Note: every value here is a machine-learned estimate of the named method's result; none was calculated or measured. Some random noise has been added.

For the defect-defect binding energy of N at a site normally held by S in the first coordination shell of the Pd adatom in 1L-WS2 (remark: all defects neutral), ML-estimated HSE06 yields 2.3 eV.
Within the ML-estimated HSE06 approximation, the binding energy (positive if they attract) (between neutral defects) for a substitutional Nb impurity at the Sn site adjacent to Co at an interstitial site (Nb<sub>Sn</sub>–Co<sub>i</sub>) in α-tin monoxide (#129) takes the value 1.57 eV.
Our ML-estimated HSE06 estimate of the Eb (neutral defects, isolated defects minus complex) for a Mg–Zr defect pair (Mg(Al)–Zr(i)) in wurtzite AlN is 6.21 eV.
[ML-estimated HSE06] The Eb (neutral defects, > 0 is attractive) for iron at an interstitial site paired with cobalt at an interstitial site in 4H-CSi is 2.3 eV.
[ML-estimated HSE06] The association energy for neutral pair from neutral constituents (> 0 is attractive) for a nickel–ruthenium defect pair (Ni_i–Ru_Ga) in alpha-GaN is 1.5 eV.
For the complex binding energy (positive = bound) for neutral pair from neutral constituents for the Sc–Sr complex (Sc_i–Sr_Zn) in zincblende ZnSe (F-43m, #216), the ML-estimated HSE06 value is 0.5 eV.
